Rough figures, taken from calculations and perturbed at random.

Method: approximate DFT-r2SCAN; property: transition level above valence band (-1/-2); structure: Ba incorporated on the Hf sublattice next to W incorporated on the Hf sublattice (Ba(Hf)–W(Hf)) in m-hafnia; value: 3.28 eV.
Turning to a carbon divacancy (Va(C)–Va(C)) in 4H-silicon carbide, the approximate DFT-HSE06 transition level above valence band (+3/+2) amounts to 0.25 eV.
Question: For Zr incorporated on the Hf sublattice next to an interstitial Li atom (Zr(Hf)–Li(i)) in monoclinic hafnia (P21/c) (remark: some electrons of Zr_Hf–Li_i(0) may be the host's own), what is the transition level above valence band (+1/0) in approximate DFT-HSE06? Answer: about 5.25 eV.
The predicted transition level above valence band (0/-1) for O incorporated on the C sublattice next to Sc incorporated on the Si sublattice (O(C)–Sc(Si)) in 4H-silicon carbide, using approximate DFT-r2SCAN, is 2.43 eV.
When N on O's site in alpha-Al2O3 (R-3c) is treated with approximate DFT-r2SCAN, the transition level above valence band (0/-1) is about 2.0 eV.
